Properties predicted by machine learning for real and hypothetical materials.

RbDySe2 [R-3m], (10-11) surface, from the bulk band edges | ML-hybrid DFT (HSE06) (remark: 4f levels left out) | ionization potential: 4.63 eV
Pr2TcI3 [C2/m] | ML-r²SCAN+rVV10 | formation energy: -1.06 eV/atom
SiSe2 [P-3m1], (0001) surface | ML-r²SCAN+rVV10 | ionization potential: 5.97 eV
TiNa2TeO6 (010) surface [P2/c] | ML-DFT (r2SCAN) | ionization potential: 6.20 eV